Estimates, from a fitted model

# ML-estimated Debye characteristic temperature [K]; ML-estimated volume modulus [gigapascals]; ML-estimated melting temperature [K]
P₂Mg₀.₁₈Pb₂.₈₂O₈, 280 50.0 1200
TaAlSi, 440 170 2000
LaCo₄Si₁₂, 600 144 1600
Ce₀.₄Ho₀.₆As₂Pt₂, 220 128 1600
Ta0.989Nb0.01W0.001C0.932, 590 347 4100
Mg2Ge0.92Si0.08, 490 54 1300
Yb₆Al₂Te₄O₁₁, 300 113 1800
H₄AsBiS₆, 200 18.8 600